Machine-learning estimates, not calculations

| crystal | theory | remark | work of separation [J/m²] |
|---|---|---|---|
| Ca<sub>4</sub>Sb<sub>2</sub>O(001) (I4/mmm) on a GaSe(0001) (P-6m2) substrate | estimated r2SCAN+rVV10 | - | 0.31 |
| Pm-3m SrTl(110) on P63/mmc AgAlO2(10-10) | estimated r2SCAN+rVV10 | this method failed a lab check: work of separation | 1.25 |
| NbGa<sub>3</sub>(001) (I4/mmm) on a BaCO<sub>3</sub>(101) (Pnma) substrate | estimated r2SCAN+rVV10 | this method failed a lab check: work of separation | 0.6 |
| PtCoO<sub>2</sub>(0001) (R-3m) on a WSe<sub>2</sub>(0001) (P6<sub>3</sub>/mmc) substrate | estimated r2SCAN+rVV10 | this method failed a lab check: work of separation | 2.17 |
| TiTe<sub>2</sub>(0001) (P-3m1) on a SbI<sub>3</sub>(0001) (R-3) substrate | estimated r2SCAN+rVV10 | this method failed a lab check: work of separation | 0.21 |
| Zr<sub>2</sub>Si(101) (I4/mcm) on a La(0001) (P6<sub>3</sub>/mmc) substrate | estimated r2SCAN+rVV10 | - | 2.55 |
| CdS(111)A (F-43m) on a SbI<sub>3</sub>(01-12) (R-3) substrate | estimated r2SCAN+rVV10 | - | 0.61 |
| F-43m InAs(100) on Ibam SiSe2(010) | estimated r2SCAN+rVV10 | - | 0.39 |
| La<sub>2</sub>O<sub>2</sub>Te(103) (I4/mmm) on a NaI(110) (Fm-3m) substrate | estimated r2SCAN+rVV10 | - | 0.42 |
| SnNb<sub>2</sub>O<sub>6</sub>(100) (C2/c) on a MgTiO<sub>3</sub>(01-12) (R-3) substrate | estimated r2SCAN+rVV10 | - | 0.67 |
| Co<sub>2</sub>Si(100) (Pnma) on a NbPd<sub>3</sub>(001) (I4/mmm) substrate | estimated r2SCAN+rVV10 | - | 5.11 |
| Zr<sub>2</sub>Ni(110) (I4/mcm) on a Nb<sub>2</sub>AlC(0001) (P6<sub>3</sub>/mmc) substrate | estimated r2SCAN+rVV10 | - | 4.37 |
| SrHg(110) (Pm-3m) on a Li<sub>2</sub>S(110) (Fm-3m) substrate | estimated r2SCAN+rVV10 | this method failed a lab check: work of separation | 0.88 |
| P4/mbm Ta3B2(100) on P-6m2 WC(10-10) | estimated r2SCAN+rVV10 | - | 5.27 |
| LaH<sub>2</sub>(111) (Fm-3m) on a Pd<sub>3</sub>Sn(110) (Pm-3m) substrate | estimated r2SCAN+rVV10 | - | 2.64 |
| W(100) (Pm-3n) on an Al(111) (Fm-3m) substrate | estimated r2SCAN+rVV10 | - | 4.27 |